Estimates, from a fitted model

Columns: ML-estimated band gap energy [eV]; ML-estimated average atomic volume [Å³]; ML-estimated formation enthalpy [eV/atom]
KGaSiSe4 | 2.94 28.0 -0.9
ScRb4NF4 (Pnma) | 3.59 21.0 -2.5
Tl2Co(SeO4)2 | 3.28 15.59 -1.0
Nb3Te4FO15 | 3.40 14.49 -2.0
KCdAsS3 | 2.50 25.9 -0.74
TaMnO3 | 2.55 11.44 -2.7
Gd2Si0.4Ge1.6O7 | 5.54 12.67 -3.0
Al0.93Mn0.07N | 5.02 10.66 -1.6
CaZnOSe | 3.46 18.87 -2.0
Ca6Sb6S17 | 1.85 24.7 -1.1
PF3 | 7.72 17.53 -2.4
Na3Pr3ZrGeTe10 | 0.86 31.9 -1.2
CsNa2InGe2Se7 | 2.26 29.5 -0.8
Si0.6Ti0.4Se2 | 0.89 24.5 -0.8
O11Sb2Tl4 | 2.12 12.93 -1.1
Zn0.94Co0.06Te | 2.14 27.9 -0.54
Ag2GeSeO6 | 2.52 13.21 -0.9
KCuPdF5 | 2.60 14.69 -2.0
Cs0.13O6Rb0.87Te2 | 1.37 15.13 -1.3
Rb2ZnI0.5Cl3.5 | 5.26 32.4 -1.9
KCu2Cl3 | 3.98 23.7 -1.2
LiTa3Bi4O11.75N0.25 | 3.43 13.50 -2.2
CoRe2S6 | 0.95 16.90 -0.55
Ta2ZnP6O21 | 4.95 13.82 -2.6